Machine-learning estimates, not calculations

| compound | symmetry | system | functional | remark | result |
|---|---|---|---|---|---|
| orthorhombic hafnium dioxide | Pca2<sub>1</sub> | hafnium-site tantalum adjacent to potassium in an interstitial position | ML-estimated HSE06 | shallow levels aren't counted | (−2/−3) defect level above the top of the valence band 5.23 eV |
| rhombohedral lithium tantalate | R3c | arsenic hopping between interstitial positions, charge state -1 | surrogate HSE06 | - | migration barrier 0.7 eV |
| diamond cubic silicon | - | oxygen in an interstitial position adjacent to vanadium in an interstitial position | surrogate HSE06 | - | pairing energy for neutral pair from neutral constituents (energy cost of separating the pair) 0.66 eV |
| 4H-silicon carbide | - | carbon-site tin adjacent to oxygen in an interstitial position | estimated HSE06 | shallow levels aren't counted | (+1/0) defect level above the top of the valence band 1.07 eV |
| alpha-quartz silicon dioxide | - | silicon-site niobium adjacent to silicon-site yttrium | ML-estimated HSE06 | shallow levels aren't counted | (0/−1) defect level above the top of the valence band 5.56 eV |
| monoclinic HZO | Pc | hafnium-site beryllium adjacent to a vacancy on the hafnium sublattice, atomically ordered alloy | ML-HSE06 | - | pairing energy for E<sub>F</sub> at the CBM (energy cost of separating the pair) -0.52 eV |
| 2H-molybdenum(IV) sulfide | - | molybdenum-site silver adjacent to molybdenum-site titanium | estimated HSE06 | - | pairing energy for (Ag<sub>Mo</sub>–Ti<sub>Mo</sub>)[−3] from Ag<sub>Mo</sub>[−1] + Ti<sub>Mo</sub>[−2] (energy cost of separating the pair) -0.36 eV |
| wurtzite GaN | P63mc | interstitial Fe next to interstitial H | ML-HSE06 | - | pairing energy for neutral pair from neutral constituents (energy cost of separating the pair) 1.62 eV |